Approximate values from a learned model for real and hypothetical materials:

[ML-HSE06] a-Si18Mg17.1Sc6.7O48.3N9.9 (remark: a learned potential made the glass): estimated bandgap with tail states = 4.5 eV
[ML-HSE06] amorphous Si64Al23Y13 oxynitride with 36% N (remark: a learned potential made the glass): estimated bandgap with tail states = 4.5 eV
[ML-r²SCAN] a-Ti12.1Sc11La8.4Si5.1O63.4 (remark: a learned potential made the glass): estimated bandgap with tail states = 3.4 eV
[ML-r²SCAN+D3] a-GeAsSeS (atomic ratio Ge:As:Se:S = 8:22:33:37) (remark: a learned potential made the glass): estimated band gap excluding tail states = 2.0 eV
[ML-r²SCAN] a-Ta15.5Si12.1Y5.2Sc1.7O49.8N15.7 (remark: a learned potential made the glass): estimated bandgap with tail states = 2.9 eV
[ML-r²SCAN] a-Al25.6Ti6.4Si5.6O62.4 (remark: a learned potential made the glass): estimated bandgap with tail states = 3.2 eV
[ML-HSE06] a-Ti19.9Si11.5Sc2.4O66.3 (remark: a learned potential made the glass): estimated bandgap with tail states = 4.2 eV
[ML-HSE06] a-Si14.7Ta13.3Al6.1O54N11.9 (remark: a learned potential made the glass): estimated bandgap with tail states = 3.8 eV
[ML-HSE06] a-Si21.9Mg17.2O60.9 (remark: a learned potential made the glass): estimated bandgap with tail states = 5.4 eV
[ML-HSE06] a-SiAsSeS (atomic ratio Si:As:Se:S = 10:49:30:11) (remark: a learned potential made the glass): estimated band gap excluding tail states = 2.2 eV
[ML-r²SCAN+D3] a-GeSiTeSe (atomic ratio Ge:Si:Te:Se = 25:17:32:26) (remark: a learned potential made the glass): estimated band gap excluding tail states = 1.3 eV
[ML-r²SCAN] amorphous Si81Mg10La9 oxide (remark: a learned potential made the glass): estimated bandgap with tail states = 4.4 eV
[ML-HSE06] a-Al26.2Si10.2La1.5O62 (remark: a learned potential made the glass): estimated bandgap with tail states = 5.5 eV
[ML-r²SCAN] a-Si27.3Ta5.2O67.5 (remark: a learned potential made the glass): estimated bandgap with tail states = 4.4 eV
[ML-r²SCAN+D3] a-AsSbTeSe (atomic ratio As:Sb:Te:Se = 13:17:11:59) (remark: a learned potential made the glass): estimated band gap excluding tail states = 1.2 eV
[ML-HSE06] amorphous Mg44Si28Y22Sr6 oxynitride with 40% N (remark: a learned potential made the glass): estimated bandgap with tail states = 3.6 eV